These calculated values have been blurred a little, so none is exact

1. alpha-Al2O3, Mg_Al-C_Al complex: approximate HSE trap level E_t − E_v (1+/2+) 0.71 eV